{"formula": "(HP)(P2)", "sg": "P-1", "case": "(012) surface", "xc": "ML-r2SCAN+rVV10", "surface formation energy [J/m2]": 0.2}
{"formula": "P63/mmc WB2(0001) on C2/m HgCdO2(11-1)", "xc": "ML-r2SCAN+rVV10", "remark": "this method failed a lab check", "work of separation [J/m2]": 3.8}
{"formula": "Mg2Ga2O2Te3", "sg": "P-3m1", "xc": "ML-r2SCAN+rVV10", "remark": "without LO-TO splitting", "highest optical phonon frequency at Γ [cm⁻¹]": 662}
{"formula": "cubic YSb(100) deposited on TiAl3-type NbGa3(001)", "xc": "ML-r2SCAN+rVV10", "remark": "this method failed a lab check", "work of separation [J/m2]": 1.7}
{"formula": "cubic Er3AlN", "sg": "Pm-3m", "case": "(211)-oriented surface", "xc": "ML-DFT-r2SCAN", "electron work function [eV]": 3.0}
{"formula": "tetragonal Li2ZnSnS4", "sg": "I-4", "xc": "ML-r2SCAN and r2SCAN+rVV10", "total (electronic + ionic) dielectric constant": 7}
{"formula": "Hf0.51Nb0.49O2.24 glass", "xc": "ML-r2SCAN with HSE06's shift", "remark": "a learned potential made the glass; this method failed a lab check", "estimated band gap energy by the Tauc method [eV]": 4.3}
{"formula": "Ti12ZnGa3", "sg": "P4/mmm", "case": "neutral Ti vacancy, Ti-rich", "xc": "ML-DFT-r2SCAN", "formation enthalpy [eV]": 1.7}
{"formula": "orthorhombic Sr2SnAs4PdRu2", "sg": "Amm2", "xc": "ML-DFT-r2SCAN", "formation energy from the elements [eV/atom]": -0.7}
{"formula": "tetragonal AgCuHgSnS4", "sg": "I-4", "xc": "ML-DFT-HSE06", "estimated E_gap [eV]": 0.8}
{"formula": "orthorhombic La3SnO6", "sg": "Cmc2_1", "xc": "ML-DFT-HSE06", "estimated E_gap [eV]": 0.2}
{"formula": "monoclinic BaLaTlHgO4", "sg": "P2/m", "xc": "ML-DFT-r2SCAN", "bulk elastic modulus [GPa]": 50}
{"formula": "trigonal HfS2(0001) deposited on cubic Ge(110), lattice match 2", "xc": "ML-r2SCAN+rVV10", "remark": "this method failed a lab check", "work of separation [J/m2]": 0.3}
{"formula": "SiO2", "sg": "Cc", "case": "N on O's site", "xc": "ML-r2SCAN with HSE06 band edges", "remark": "further charges may be stable", "charge-state transition level (0/-1) referenced to the VBM [eV]": 3.8}
{"formula": "Al0.75Ga0.25Sb/In0.875Al0.125As0.4375P0.5625 on InP(001)", "xc": "ML-HSE06 + spin-orbit coupling", "remark": "this method failed a lab check", "conduction band lineup (In0.875Al0.125As0.4375P0.5625 measured from Al0.75Ga0.25Sb) [eV]": -0.6}
{"formula": "monoclinic Pb3InRu4O14", "sg": "C2", "xc": "ML-DFT-r2SCAN", "shear modulus [GPa]": 80}
{"formula": "CdNbSbO6", "sg": "P-31c", "case": "at 300 K", "xc": "ML-DFT-r2SCAN", "lattice thermal conductivity κ_pure of isotopically pure material [W/m-K]": 5}
{"formula": "cubic cesium chloride (CsCl)", "sg": "P2_13", "case": "(201)-oriented surface", "xc": "ML-r2SCAN+rVV10", "surface formation energy [J/m2]": 0.3}
{"formula": "largely disordered Sr electrode on Al2O3, with 2 O/nm² at the interface", "xc": "ML-DFT-r2SCAN", "remark": "a learned potential made the glass; this method failed a lab check", "effective gate work function φ_m,eff [eV]": 3.1}
{"formula": "La2SiO5(100) (X1 oxyorthosilicate structure)/CuAu(101) interface", "xc": "ML-r2SCAN+rVV10 with HSE06 band edges", "n-type Schottky barrier height [eV]": 3.2}
{"formula": "AlNbO4", "sg": "Pnc2", "case": "at 300 K", "xc": "ML-DFT-r2SCAN", "lattice thermal conductivity κ_pure of isotopically pure material [W/m-K]": 7}
{"formula": "Li-terminated LiAlO2(101) (γ-LiAlO2 structure)/Pb(111) interface", "xc": "ML-r2SCAN+rVV10 with HSE06 band edges", "n-type Schottky barrier height [eV]": 2.8}
{"formula": "Zr3Si4N", "sg": "Immm", "xc": "ML-DFT-r2SCAN", "formation energy from the elements [eV/atom]": -0.9}
{"formula": "cubic ZnS(110) on top of defect chalcopyrite ZnIn2Te4(100)", "xc": "ML-r2SCAN+rVV10 with HSE06 band edges", "valence band lineup (ZnS measured from ZnIn2Te4) [eV]": -0.8}